Estimated by a model fitted to DFT

| formula | functional | remark | work of separation W<sub>sep</sub> [J m-2] |
|---|---|---|---|
| tetragonal MoO<sub>2</sub>(001)/Po(100) stack | surrogate r2SCAN+rVV10 | - | 1.01 |
| Ni<sub>2</sub>B(110)/LaCd(111) stack | surrogate r2SCAN+rVV10 | - | 3.27 |
| Pm-3m LaAlO3(110) on P2/c ScTaO4(010) | surrogate r2SCAN+rVV10 | - | 1.91 |
| Pt(001) on Ti-ended Ti3SiC2(0001) (312 MAX structure) | surrogate r2SCAN+rVV10 | this method has passed no lab check, and failed one on pairs that react | 6.78 |
| SrGa<sub>2</sub>Te<sub>4</sub>(010)/TlInS<sub>2</sub>(0001) stack | surrogate r2SCAN+rVV10 | - | 0.71 |
| Pnma PdGe(011) on Pbam PbZrO3(011) | surrogate r2SCAN+rVV10 | this method failed a lab check: work of separation | 1.16 |
| BaAg<sub>5</sub>(0001)/MgMoN<sub>2</sub>(0001) stack | surrogate r2SCAN+rVV10 | this method failed a lab check: work of separation | 2.07 |
| AgGaSe<sub>2</sub>(101)/LaNbO<sub>4</sub>(22-1) stack | surrogate r2SCAN+rVV10 | - | 0.65 |
| Al(111)/Y<sub>3</sub>Ge<sub>5</sub>(010) stack | surrogate r2SCAN+rVV10 | - | 1.52 |
| RbNdS<sub>2</sub>(0001)/As<sub>2</sub>Te<sub>3</sub>(001) stack | surrogate r2SCAN+rVV10 | - | 0.33 |
| IrO<sub>2</sub>(101)/NbAs(001) stack | surrogate r2SCAN+rVV10 | - | 4.9 |
| TiC(100)/BaAg<sub>2</sub>(121) stack | surrogate r2SCAN+rVV10 | - | 1.45 |